All results below come from a machine-learned surrogate that estimates what the named method would give; none is a calculation or measurement. Some random noise has been added.

Estimated HSE06 puts the binding energy (separated minus paired, all defects neutral) for Cl occupying one Te site and a single W atom replacing Zn in adjacent positions in the zinc-blende ZnTe lattice at about 0.2 eV.
Estimated binding energy (cost of moving the two defects far apart, all species neutral) for the 1NN complex of B on the Al sublattice with Sr on the Al sublattice in Al2O3 (R-3c) (estimated HSE06): 0.93 eV.
Density functional theory with estimated HSE06 puts the defect-defect binding energy for As on the S sublattice directly beside the Pd interstitial in bulk 2H-WS2 (remark: all defects neutral) at about 1.5 eV.
The neutral-pair binding energy that estimated HSE06 assigns to the 1NN complex of the Te_Si substitutional defect with Br at a site normally held by Si in silicon is 1.8 eV.
In the estimated r2SCAN description of Co(0001) on VB(111) (CrB structure) with an amount of Cl equivalent to 0.43 ML between them (remark: not checked against measurements), the relaxed work of separation (impurity left on the energetically preferred surface) is 0.4 J/m².
The estimated HSE06 result for the pair binding strength (energy by which the neutral pair lies below its separate neutral constituents) of the nearest-neighbour pair of substitutional H on the Si site and the Zn_Si substitutional defect in SiGe, ordered as zinc blende (the real alloy is random) is 0.9 eV.
The estimated HSE06 value of the pairwise binding energy for Te on the O sublattice and the Cu-on-Hf substitution in adjacent positions in the monoclinic HfO2 lattice (remark: all defects neutral) is 3.6 eV.
